Surrogate-model predictions.

ML-r2SCAN run on Mg2Ga3CrS8 (magnesium gallium chromium sulfide) (R-3m, #166) finished: incompressibility = 83 GPa
ML-r2SCAN run on SnPAsTe (Imm2, #44) finished: incompressibility = 31 GPa
ML-r2SCAN run on Zr-Mn-Al compound Zr5MnAl3 (P6_3/mcm, #193) finished: incompressibility = 102 GPa
ML-PBEsol run on In9Hf3B8P4 (Cmm2, #35) finished: incompressibility = 83 GPa
ML-r2SCAN run on HfVSb (hafnium vanadium antimonide) (I4/mmm, #139) finished: incompressibility = 119 GPa
ML-r²SCAN+rVV10 run on Bi8Se9 (bismuth selenide) (R-3m, #166) finished: incompressibility = 36 GPa
ML-r²SCAN+rVV10 run on Rb2MgZr2Se6 (rubidium magnesium zirconium selenide) (C2/m, #12) finished: incompressibility = 35 GPa
ML-r2SCAN run on GaTe10Pt4W3 (C2/m) finished: incompressibility = 37 GPa